Formula & Theory & Remark & Result \\
\hline
KxAg1−xNbO3 (x = 0.5)/barium stannate heterostructure on KTa0.25Nb0.75O3(001) & an ML model of a dielectric-dependent hybrid+SOC & this method failed a lab check & CBO (BaSnO3 relative to K0.5Ag0.5NbO3) 0.12 eV \\
La0.5Y0.5Al0.5Sc0.5O3/NaSbO3 on PbSnO3(001) & an ML model of a dielectric-dependent hybrid+SOC & this method failed a lab check & CBO (NaSbO3 relative to La0.5Y0.5Al0.5Sc0.5O3) -4.04 eV \\
silver tantalate/yttrium indium oxide heterostructure on BaSn0.75Ti0.25O3(001) & an ML model of a dielectric-dependent hybrid+SOC & this method failed a lab check & CBO (YInO3 relative to AgTaO3) 0.97 eV \\
La0.5Bi0.5LuO3/Na0.5Ag0.5Nb0.25Sb0.75O3 on SrSnO3(001) & an ML model of a dielectric-dependent hybrid+SOC & this method failed a lab check & CBO (Na0.5Ag0.5Nb0.25Sb0.75O3 relative to La0.5Bi0.5LuO3) -2.06 eV \\
β-Al0.5In0.25Ga1.25O3/β-(AlxGa1−x)2O3 (x = 0.75) heterostructure on β-Ga2O3(010) & an ML model of a dielectric-dependent hybrid+SOC & this method failed a lab check & CBO (β-Al1.5Ga0.5O3 relative to β-Al0.5In0.25Ga1.25O3) 1.24 eV \\
YAlxSc1−xO3 (x = 0.5)/potassium niobate heterostructure on NdGaO3(001) & an ML model of a dielectric-dependent hybrid+SOC & this method failed a lab check & CBO (KNbO3 relative to YAl0.5Sc0.5O3) -3.78 eV \\
Ba0.5Sr0.5Hf0.25Sn0.75O3/strontium zirconate heterostructure on KTaO3(001) & an ML model of a dielectric-dependent hybrid+SOC & this method failed a lab check & CBO (SrZrO3 relative to Ba0.5Sr0.5Hf0.25Sn0.75O3) 0.86 eV \\
lanthanum aluminate/sodium tantalate heterostructure on SrHfO3(001) & an ML model of a dielectric-dependent hybrid+SOC & this method failed a lab check & CBO (NaTaO3 relative to LaAlO3) -1.17 eV \\
YInO3/SrSnO3 on LaScO3(001) & an ML model of a dielectric-dependent hybrid+SOC & this method failed a lab check & CBO (SrSnO3 relative to YInO3) -1.29 eV \\
lanthanum indate/Ba0.5Sr0.5Zr0.75Sn0.25O3 heterostructure on SrZr0.5Hf0.5O3(001) & an ML model of a dielectric-dependent hybrid+SOC & this method failed a lab check & CBO (Ba0.5Sr0.5Zr0.75Sn0.25O3 relative to LaInO3) 0.54 eV \\
Ba0.5Pb0.5Hf0.25Sn0.75O3/BaHfxGe1−xO3 (x = 0.75) heterostructure on KNbO3(001) & an ML model of a dielectric-dependent hybrid+SOC & this method failed a lab check & CBO (BaHf0.75Ge0.25O3 relative to Ba0.5Pb0.5Hf0.25Sn0.75O3) 1.43 eV \\
Ca0.5Pb0.5Zr0.75Sn0.25O3/barium zirconate heterostructure on BaZrO3(001) & an ML model of a dielectric-dependent hybrid+SOC & this method failed a lab check & CBO (BaZrO3 relative to Ca0.5Pb0.5Zr0.75Sn0.25O3) -0.24 eV \\
LaSc0.5Y0.5O3/KTa0.5Nb0.5O3 on LaScO3(001) & an ML model of a dielectric-dependent hybrid+SOC & this method failed a lab check & CBO (KTa0.5Nb0.5O3 relative to LaSc0.5Y0.5O3) -3.22 eV \\
CaxPb1−xTiO3 (x = 0.5)/KTaxNb1−xO3 (x = 0.75) heterostructure on LaAl0.75Y0.25O3(001) & an ML model of a dielectric-dependent hybrid+SOC & this method failed a lab check & CBO (KTa0.75Nb0.25O3 relative to Ca0.5Pb0.5TiO3) -0.23 eV \\
β-Al0.75Ga1.25O3/β-In0.25Ga1.75O3 on β-Al1.25In0.25Ga0.5O3(−201) & an ML model of a dielectric-dependent hybrid+SOC & this method failed a lab check & CBO (β-In0.25Ga1.75O3 relative to β-Al0.75Ga1.25O3) -0.67 eV \\
SrTiO3/YInO3 on SrTiO3(001) & an ML model of a dielectric-dependent hybrid+SOC & this method failed a lab check & CBO (YInO3 relative to SrTiO3) 1.37 eV \\
lead zirconate/silver niobate heterostructure on BaHf0.25Ti0.75O3(001) & an ML model of a dielectric-dependent hybrid+SOC & this method failed a lab check & CBO (AgNbO3 relative to PbZrO3) -1.10 eV \\
lead hafnate/barium stannate heterostructure on BaSnO3(001) & an ML model of a dielectric-dependent hybrid+SOC & this method failed a lab check & CBO (BaSnO3 relative to PbHfO3) -1.60 eV \\
silver niobate/potassium niobate heterostructure on BaTiO3(001) & an ML model of a dielectric-dependent hybrid+SOC & this method failed a lab check & CBO (KNbO3 relative to AgNbO3) -0.01 eV \\
BaxPb1−xHfO3 (x = 0.5)/bismuth scandate heterostructure on La0.5Bi0.5LuO3(001) & an ML model of a dielectric-dependent hybrid+SOC & this method failed a lab check & CBO (BiScO3 relative to Ba0.5Pb0.5HfO3) -0.65 eV \\
BiLuO3/BaHfxGe1−xO3 (x = 0.75) heterostructure on Sr0.5Pb0.5ZrO3(001) & an ML model of a dielectric-dependent hybrid+SOC & this method failed a lab check & CBO (BaHf0.75Ge0.25O3 relative to BiLuO3) 1.05 eV \\
potassium niobate/lead titanate heterostructure on LaScO3(001) & an ML model of a dielectric-dependent hybrid+SOC & this method failed a lab check & CBO (PbTiO3 relative to KNbO3) 0.38 eV \\
Ba0.5Ca0.5Hf0.25Sn0.75O3/strontium stannate heterostructure on KTa0.5Nb0.5O3(001) & an ML model of a dielectric-dependent hybrid+SOC & this method failed a lab check & CBO (SrSnO3 relative to Ba0.5Ca0.5Hf0.25Sn0.75O3) -0.77 eV \\
calcium hafnate/LaxBi1−xGaO3 (x = 0.5) heterostructure on GdScO3(001) & an ML model of a dielectric-dependent hybrid+SOC & this method failed a lab check & CBO (La0.5Bi0.5GaO3 relative to CaHfO3) -1.60 eV \\